Properties predicted by machine learning for known or invented materials.

Calculations on CuLiRb2Cl6 (Fm-3m) with ML-hybrid DFT (HSE06) yield a predicted Eg of 1.39 eV. Calculations on SrGdCoMnO6 (P1) with ML-r2SCAN+U yield a hole effective mass mh* of 1.24 mₑ. Calculations on the Ir(111)/wurtzite-structured ZnO(10−10) interface with ML-r2SCAN+rVV10 with HSE06 band edges yield a Schottky barrier to the conduction band of 0.52 eV. With ML-DFT (r2SCAN), we obtain for Fr2Cd2Te2S (C2/m) a B0 of 18.1 GPa. Calculations on BP(001) with a Ni3Sn4 overlayer with ML-DFT (r2SCAN) yield a specific interfacial energy of 1.15 J/m2. With ML-r2SCAN+rVV10, we obtain for amorphous Sn0.83Ga0.13Ge0.04O1.935 (remark: a learned potential made the glass) a formation energy of -1.76 eV per atom. With ML-r2SCAN+rVV10 with HSE06 band edges, we obtain for monolayer phosphorene on Ga(010) (remark: this method failed a lab check) a Schottky barrier to the conduction band of 0.56 eV. With ML-r2SCAN+U, we obtain for VSrBi2O6 (P21/c) a me* of 4.2 mₑ. Calculations on SnMnHfN4 (Imma) with ML-r2SCAN+U yield a formation enthalpy of -0.72 eV per atom. With ML-DFT (r2SCAN), we obtain for a Ca3Au gate on Al2O3, interfacial oxygen 4.5 nm⁻² (remark: a learned potential made the glass; this method failed a lab check) an effective work function (EWF) of 3.29 eV. Calculations on AlN(0001) with a Zr5Pb3 overlayer with ML-DFT (r2SCAN) yield a specific interfacial energy of 1.90 J/m2. Calculations on In2FeAsO7 (P-1) with ML-r2SCAN+U yield a shear modulus G of 76 GPa.